Os2Mo2BiLa3O16 [P-1] by ML-r²SCAN+U → electron effective mass 11.2 m₀